amorphous Si57Ti40Mg3 oxynitride with 20% N
functional: an ML model of a learned potential
density ρ: 3.05 g/cm3

amorphous Si–Al–O–N (33 at.% Si, 4.9 at.% Al, 39.1 at.% O and 22.9 at.% N)
functional: an ML model of a learned potential
density ρ: 2.64 g/cm3

amorphous GaGeSiSeS (atomic ratio Ga:Ge:Si:Se:S = 9:29:19:7:36)
functional: an ML model of a learned potential
density ρ: 3.21 g/cm3

amorphous Sc41Ta39Ga20 oxide
functional: an ML model of a learned potential
density ρ: 5.59 g/cm3

a-Si₂₄Sb₆S₇₀
functional: an ML model of a learned potential
density ρ: 1.97 g/cm3

amorphous SiSbTeSe (atomic ratio Si:Sb:Te:Se = 25:8:4:63)
functional: an ML model of a learned potential
density ρ: 3.58 g/cm3

amorphous Si–Mg–O–N (22.9 at.% Si, 18.7 at.% Mg, 46.1 at.% O and 12.3 at.% N)
functional: an ML model of a learned potential
density ρ: 2.72 g/cm3

amorphous Sb66Mg21La13 oxynitride with 9% N
functional: an ML model of a learned potential
density ρ: 4.96 g/cm3